# Neural-network predictions for materials that may not exist (not calculations)

With ML-HSE06 + spin-orbit coupling, we obtain for the In₀.₃₁₂₅Ga₀.₆₈₇₅As₀.₄₃₇₅P₀.₅₆₂₅/In₀.₃₇₅Al₀.₆₂₅As₀.₅P₀.₅ interface, pseudomorphic on GaAs(001) (remark: this method failed a lab check) a valence band step from In₀.₃₇₅Al₀.₆₂₅As₀.₅P₀.₅ to In₀.₃₁₂₅Ga₀.₆₈₇₅As₀.₄₃₇₅P₀.₅₆₂₅ of 0.28 eV.

With ML-HSE06 + spin-orbit coupling, we obtain for the In₀.₀₆₂₅Al₀.₉₃₇₅As₀.₅P₀.₅/GaP interface, pseudomorphic on Si₀.₂₅Ge₀.₇₅(001) (remark: this method failed a lab check) a valence band step from GaP to In₀.₀₆₂₅Al₀.₉₃₇₅As₀.₅P₀.₅ of -0.42 eV.

With ML-HSE06 + spin-orbit coupling, we obtain for the Zn₀.₅Cd₀.₅Se/In₀.₂₅Ga₀.₇₅As₀.₈₇₅Sb₀.₁₂₅ interface, pseudomorphic on In₀.₅₆₂₅Al₀.₄₃₇₅P(001) (remark: this method failed a lab check) a valence band step from In₀.₂₅Ga₀.₇₅As₀.₈₇₅Sb₀.₁₂₅ to Zn₀.₅Cd₀.₅Se of -1.02 eV.

With ML-HSE06 + spin-orbit coupling, we obtain for the GaAs/AlSb interface, pseudomorphic on GaAs(110) (remark: this method failed a lab check) a valence band step from AlSb to GaAs of -0.76 eV.